Estimated by a model fitted to DFT

When a Nb substitutional on Hf next to a F substitutional on O in baddeleyite-type HfO2 is calculated with surrogate HSE06 (remark: shallow levels aren't counted), the charge-state transition level (0/+) referenced to the VBM is 4.12 eV. When a Cr interstitial next to an In substitutional on Al in sapphire (Al2O3) is calculated with ML-estimated HSE06 (remark: shallow levels aren't counted), the charge-state transition level (2+/3+) referenced to the VBM is 1.64 eV.